Surrogate-model predictions

diamond-cubic carbon, interstitial O diffusion, net charge 0 by surrogate HSE → migration barrier 3.69 eV
GaP [F-43m], Ge migration by the interstitial mechanism, zinc-blende, charge +2 by surrogate r²SCAN → migration barrier 1.35 eV
tetragonal zirconia, interstitial W diffusion, net charge +4 by ML-HSE → migration barrier 2.64 eV
zinc-blende ZnTe, interstitial Ge diffusion, doubly positive by ML-predicted r²SCAN → migration barrier 0.89 eV
zinc-blende boron nitride, diffusion of the Na_B-Va_B complex, net charge -5 by estimated HSE → migration barrier 3.48 eV
zinc-blende gallium arsenide, diffusion of the Si_As-Va_As complex, doubly positive by ML-predicted r²SCAN → migration barrier 2.22 eV
3C-silicon carbide, diffusion of the O_Si-Va_Si complex, doubly negative by ML-estimated r²SCAN → migration barrier 5.69 eV
garnet YAG, interstitial Ru diffusion, singly positive by ML-predicted r²SCAN → migration barrier 0.96 eV